Task: estimate the ML-DFT-HSE06 result for the point defect Pu_B in trimagnesium diborate (Mg3(BO3)2) (Pnnm, no. 58) (remark: further charges may be stable).
Answer: acceptor ionization energy (0/1−) 5.24 eV

Q: What does ML-r²SCAN+rVV10 with HSE06 band edges give for the point defect Ga_In in Ba4In2Te2Se5 (P4/mbm, no. 127) (remark: further charges may be stable)?
A: The acceptor ionization energy (0/1−) is 2.30 eV.

Q: What does ML-r²SCAN with HSE06 band edges give for the point defect Mg_Al in LiAlSi2O6 (C2/c, no. 15) (remark: further charges may be stable)?
A: The acceptor ionization energy (0/1−) is 1.82 eV.

Task: estimate the ML-DFT-HSE06 result for the point defect Ta_i in Mg4Ta2O9 (P-3c1, no. 165) (remark: further charges may be stable).
Answer: acceptor ionization energy (0/1−) 5.08 eV

Task: estimate the ML-r²SCAN with HSE06 band edges result for the point defect W_Ta in ditantalum pentoxide (Ta2O5) (P4_12_12, no. 92) (remark: further charges may be stable).
Answer: acceptor ionization energy (0/1−) 4.21 eV

Q: What does ML-DFT-HSE06 give for Zr on S's site in RhSbS3 (Pnma) (remark: further charges may be stable)?
A: The acceptor ionization energy (0/1−) is 0.67 eV.

Q: What does ML-r²SCAN+rVV10 with HSE06 band edges give for Si on P's site in In4AsP3 (Amm2) (remark: further charges may be stable)?
A: The acceptor ionization energy (0/1−) is 0.04 eV.

Q: What does ML-DFT-HSE06 give for Ga on Cd's site in Cu2CdSiTe2S2 (Fmm2) (remark: further charges may be stable)?
A: The acceptor ionization energy (0/1−) is 0.86 eV.